# Properties predicted by machine learning for known or invented materials (not first-principles results)

formula & functional & ideal work of separation (unrelaxed) [J/m²] \\
\hline
Au(111)/single-layer PbI$_2$ & ML-r2SCAN+rVV10 & 0.40 \\
monolayer InSe on ZrSiSe & ML-r2SCAN+rVV10 & 0.28 \\
monolayer phosphorene on Ir(110) & ML-r2SCAN+rVV10 & 5.05 \\
monolayer BiOBr on Zr(0001) & ML-r2SCAN+rVV10 & 1.59 \\
Tl(0001)/single-layer phosphorene & ML-r2SCAN+rVV10 & 0.54 \\
V(110)/single-layer PdSe$_2$ & ML-r2SCAN+rVV10 & 5.47 \\
WSi$_2$(110)/single-layer BiOCl & ML-r2SCAN+rVV10 & 0.50 \\
Tl(10-10)/single-layer PdS$_2$ & ML-r2SCAN+rVV10 & 0.47 \\
TaN(100)/single-layer HfSe$_2$ & ML-r2SCAN+rVV10 & 1.52 \\
ZrC(100)/single-layer MoSi$_2$N$_4$ & ML-r2SCAN+rVV10 & 0.39 \\
monolayer SnO on Mg(10-10) & ML-r2SCAN+rVV10 & 0.37 \\
Rh(111)/single-layer ZrNCl & ML-r2SCAN+rVV10 & 0.45 \\
monolayer SnSe on AuIn2(111) & ML-r2SCAN+rVV10 & 0.64 \\
monolayer ZrNCl on Fe(100) & ML-r2SCAN+rVV10 & 0.69 \\
monolayer MoSe2 on Cu(100) & ML-r2SCAN+rVV10 & 0.99 \\
WSi$_2$(110)/single-layer ZrNCl & ML-r2SCAN+rVV10 & 0.38 \\
monolayer PdS2 on TiS2 & ML-r2SCAN+rVV10 & 0.27 \\
Cr(100)/single-layer BiOBr & ML-r2SCAN+rVV10 & 1.18 \\
monolayer phosphorene on Fe(110) & ML-r2SCAN+rVV10 & 3.87 \\
Ag(100)/single-layer BiOI & ML-r2SCAN+rVV10 & 0.50 \\
CuZn(110)/single-layer ZrSe$_2$ & ML-r2SCAN+rVV10 & 0.69 \\
monolayer HfSe2 on Tl(10-10) & ML-r2SCAN+rVV10 & 0.48 \\
Sc(10-10)/single-layer WS$_2$ & ML-r2SCAN+rVV10 & 2.11 \\
Tl(0001)/single-layer HfS$_2$ & ML-r2SCAN+rVV10 & 0.56 \\